Surrogate-model predictions

crystal	space group	system	theory	result
monoclinic ZrO2	-	Ta-on-Zr substitution in the first coordination shell of Li at an interstitial site	ML-estimated HSE06	binding energy when E_F lies at the host's own trapped hole's level -0.09 eV
α-quartz SiO2	-	tin in place of one silicon atom beside beryllium in place of one silicon atom	ML-estimated HSE06	equilibrium binding energy at mid-gap 0.3 eV
3C-SiC	-	vacancy left by a missing Si atom immediately neighbouring the Se_C substitutional defect	surrogate HSE06	binding energy (positive if they attract) (Se_C(+2) + v_Si(-1) → Se_C–v_Si(+1)) 3.52 eV
cubic carbon (C)	Fd-3m	defect pair of vanadium in an interstitial position and Be in an interstitial position	estimated DFT-HSE06	Eb ((Be_i–vanadium_i)^0 formed from Be_i^0 + vanadium_i^0, positive means attraction) 2.38 eV
α-Al2O3	-	rhenium at an aluminum site next to a tungsten atom occupying an aluminum site	surrogate HSE06	binding energy (positive if they attract) (Re_Al(0) + W_Al(0) → Re_Al–W_Al(0)) 1.01 eV
zircon-type ZrSiO4	-	substitutional Sn on the Zr sublattice beside substitutional Sn on the Zr sublattice	surrogate HSE06	binding energy (positive if they attract) (Fermi level at mid-gap) -0.01 eV
β-Si3N4	P63/m	In_Si-V_N pair	surrogate HSE06	charge-neutral pair binding energy 4.76 eV
In0.5Ga0.5As, with In and Ga in alternate (001) planes (the real alloy is mostly random)	-	interstitial As beside a Ca atom occupying a Ga site	surrogate HSE06	binding energy for E_F pinned at the conduction band's bottom 0.61 eV